Surrogate-model predictions

| formula | symmetry | system | method | remark | result |
|---|---|---|---|---|---|
| zinc-blende SiGe | F-43m | Ga on Si's site next to Sc on Ge's site, an ordered alloy | estimated HSE06 | shallow levels aren't counted | energy of the 0/-1 transition below the conduction band bottom 0.93 eV |
| bulk 2H-WS2 | - | complex of the Sc-on-W substitution and a single Na atom replacing W at nearest-neighbour separation | ML-estimated HSE06 | shallow levels aren't counted | charge transition level (-1/-2) below the conduction band minimum 1.06 eV |
| β-Ga2O3 | C2/m | K at a site normally held by Ga directly beside a single Mg atom replacing Ga | ML-estimated HSE06 | shallow levels aren't counted | distance of the +1/0 level below the conduction band 3.35 eV |
| alpha-quartz SiO2 | P3221 | one S atom in place of a host O atom adjacent to interstitial Fe | ML-estimated HSE06 | shallow levels aren't counted | transition level below conduction band (+2/+1) 6.08 eV |
| θ-Al2O3 | C2/m | Ti substituting for Al paired with the Ga-on-Al substitution at nearest-neighbour distance | ML-estimated HSE06 | shallow levels aren't counted | +1/0 thermodynamic level below the CBM 2.91 eV |
| ZB GaAs | - | vacant arsenic site beside a Ca_Ga substitution | ML-HSE06 | shallow levels aren't counted | +2/0 level below the conduction band minimum 1.12 eV |
| InGaZnO4 | P2/m | Ge on In's site next to Sn on Zn's site, an ordered alloy | ML-estimated HSE06 | shallow levels aren't counted | distance of the +2/+1 level below the conduction band 0.12 eV |
| diamond-cubic Ge | - | nearest-neighbour configuration of Ga on the Ge sublattice and Sr substituting for Ge | estimated HSE06 | shallow levels aren't counted | ε(+1/0) measured down from the conduction band edge 0.65 eV |